a-(Nb₂O₅)₀.₂₈₂(TiO₂)₀.₃₄₆(WO₃)₀.₂₅₆(ZrO₂)₀.₁₁₅ | ML-r²SCAN+rVV10 (remark: a learned potential made the glass) | material density 4.59 g/cm^3
fcc Ag, Al in dilute solid solution | ML-DFT-r2SCAN | ΔH_sol (elemental solute reference) -0.16 eV
cubic Mo₃Ge(110) grown on rhombohedral AgInO₂(01-12) | ML-r²SCAN+rVV10 (remark: this method failed a lab check) | ideal work of separation (W_sep) 2.88 J/m^2
SrMgNi(PO₄)₂ in P-1, no. 2, P–Sr antisite pair, charge: 0 | ML-r²SCAN+U | ΔE for site exchange of a nearby atom pair 6.98 eV
MnCa₃ in Pm-3m, no. 221 | ML-DFT-r2SCAN | predicted band gap 0.00 eV
orthorhombic V₂MoO₈(010)/rhombohedral RbTbSe₂(10-11) heterojunction | ML-r²SCAN+rVV10 with HSE06 band edges (remark: 4f levels left out) | Ev(V₂MoO₈) - Ev(RbTbSe₂) -1.72 eV
CaBeSnS₄ in Imma, no. 74 | ML-DFT-r2SCAN | bulk elastic modulus 66 GPa
a-(TiO₂)₀.₅₄₃(Al₂O₃)₀.₂₃₅(BaO)₀.₂₂₂ | ML-r²SCAN+rVV10 (remark: a learned potential made the glass) | elastic modulus 93 GPa
Y3IrAg2 in Cmmm | ML-DFT-r2SCAN | modulus of rigidity 31.2 GPa
MnCr₂Te₄ in C2/m, no. 12, neutral manganese vacancy (V(Mn)), Mn-rich growth conditions | ML-DFT-r2SCAN | energy of formation 0.98 eV
Mg3Mn3Ge2O8 in Pbam | ML-r²SCAN, with HSE06's ε∞ | low-frequency dielectric constant 14.4
In₀.₁₈₇₅Al₀.₆₈₇₅Ga₀.₁₂₅As₀.₇₅Sb₀.₂₅/AlSb heterojunction on AlSb(001) | ML-HSE06 with spin–orbit coupling (remark: this method failed a lab check) | Ev(In₀.₁₈₇₅Al₀.₆₈₇₅Ga₀.₁₂₅As₀.₇₅Sb₀.₂₅) - Ev(AlSb) -0.05 eV
TaAl₃/GaSb(110) | ML-r²SCAN with HSE06 band edges (remark: this method failed a lab check) | n-type Schottky barrier height 0.31 eV
tetragonal ZrS(001) grown on cubic InAs(110) | ML-r²SCAN+rVV10 (remark: this method failed a lab check) | ideal work of separation (W_sep) 0.54 J/m^2
α-Pt₂Si(100) grown on tetragonal Ba₂HfS₄(001) | ML-r²SCAN+rVV10 (remark: this method failed a lab check) | ideal work of separation (W_sep) 1.11 J/m^2
amorphous Sb66Zn21Si13 oxide | ML-DFT-r2SCAN (remark: a learned potential made the glass) | static dielectric constant ε0 12.9
(0001) V₃OSe₃ surface in P6₃/m, no. 176 | ML-r²SCAN+rVV10 | work function φ 4.96 eV
Li₂Al₃InH₁₂Br₂O₁₂ in P2₁/c, no. 14 | ML-r²SCAN+rVV10 | formation enthalpy -1.77 eV atom⁻¹
amorphous Ti34Fe34Ca17B15 oxide | ML-r²SCAN+rVV10 (remark: a learned potential made the glass) | formation energy -2.84 eV atom⁻¹
Nb₂Ni₃Pt₄ in C2/m, no. 12 | ML-DFT-r2SCAN | formation enthalpy -0.51 eV atom⁻¹
BiAs₅O₁₂ in I4/m, no. 87 | ML-DFT-r2SCAN | mh* 2.22 mₑ
Pt₅ZnAg in P4/mmm, no. 123 | ML-DFT-r2SCAN | electrical resistivity at 300 K 14.7 micro-ohm cm
PbFCl-type NdOCl(001)/cubic RbCl(100) heterojunction | ML-r²SCAN+rVV10 with HSE06 band edges (remark: 4f levels left out) | Ev(NdOCl) - Ev(RbCl) -0.19 eV
a-(In₂O₃)₀.₅₀₈(SnO₂)₀.₃₃₈(SiO₂)₀.₁₂₃(Ga₂O₃)₀.₀₃₁ | ML-r²SCAN+rVV10 (remark: a learned potential made the glass) | elastic modulus 108 GPa
InₓAl₁₋ₓN (x = 0.3125)/In₀.₂₅Al₀.₄₃₇₅Ga₀.₃₁₂₅N heterojunction on GaN(10−10) | ML-HSE06 with spin–orbit coupling (remark: this method failed a lab check) | Ec(In₀.₂₅Al₀.₄₃₇₅Ga₀.₃₁₂₅N) - Ec(In₀.₃₁₂₅Al₀.₆₈₇₅N) -0.01 eV
C13H11N in Pc, H on C's site | ML-DFT-HSE06 (remark: further charges may be stable) | (+/0) thermodynamic transition level above the valence band edge 0.67 eV
YNbO4 in P2/c, (11-1) surface, from the bulk band edges | ML-DFT-r2SCAN | E_vac − E_VBM 7.41 eV
BaN₂ in I4/mmm, no. 139, neutral nitrogen vacancy (V(N)), N-rich growth conditions | ML-DFT-r2SCAN | energy of formation 1.28 eV
largely disordered W3La on amorphous Al2O3 | ML-DFT-r2SCAN (remark: a learned potential made the glass) | work of separation with slabs frozen at the interface geometry 3.42 J/m^2
monolayer WSSe (S side down) on Zn(10-10) | ML-r²SCAN+rVV10 | unrelaxed interfacial cleavage energy 0.42 J/m^2
Ag₂MgGeTe₄ in I-4, no. 82 | ML-DFT-r2SCAN | electronic contribution to the dielectric constant from r2SCAN 9.9
In₀.₅Al₀.₅As₀.₅₆₂₅Sb₀.₄₃₇₅/In₀.₅Al₀.₅As₀.₇₅Sb₀.₂₅ heterojunction on InP₀.₆₈₇₅Sb₀.₃₁₂₅(001) | ML-HSE06 with spin–orbit coupling (remark: this method failed a lab check) | Ec(In₀.₅Al₀.₅As₀.₇₅Sb₀.₂₅) - Ec(In₀.₅Al₀.₅As₀.₅₆₂₅Sb₀.₄₃₇₅) -0.16 eV